Approximate values from a learned model for possibly hypothetical materials (not first-principles results):

Compound & Space group & Case & Method & Remark & Result \\
\hline
Mg$_{3}$NiSb & Pbam, #55 & - & ML-r²SCAN & - & resistivity at 300 K 34.1 μΩ cm \\
amorphous In59Al41 oxide & - & - & ML-r²SCAN & a learned potential made the glass & static dielectric constant 13.0 \\
Li$_{2}$CuScO$_{4}$ & I$\bar{4}$m2, #119 & 300 K & ML-r²SCAN & - & isotopically pure lattice thermal conductivity 7.0 W/(m K) \\
a-GeAsSbS (atomic ratio Ge:As:Sb:S = 6:43:45:6) & - & - & ML-r²SCAN+D3 & a learned potential made the glass & formation energy 0.03 eV/atom \\